Estimates, from a fitted model

# ML-estimated heat of formation [eV/atom]; ML-estimated incompressibility [GPa]
Eu2S0.85Se0.15O6 = -2.71 110
Pt3 Rb2 S8 Ti2 = -1.06 29.7
Cl1 Ge1 N1 = -0.55 32.5
Br3 Ce1 O9 = -0.68 30.7
K2Ge2O5 = -2.06 45.6
Cd2 Nb1 (P6_3/mmc) = 0.04 112
CaFe12O19 = -1.82 198
Cl6 Cu3 I2 K5 = -1.57 19.9
Ho1 Pt4 = -0.73 200
Al1 Sr1 = -0.24 32.3
Cu3 Ge7 = 0.02 88
GdZn0.1Co0.9O2.968 = -2.60 182
As3 Cu1 = -0.03 68
Hg2BrSe = -0.36 22.9
Pt1 Si4 = -0.25 150
Br4 S1 = -0.13 8.6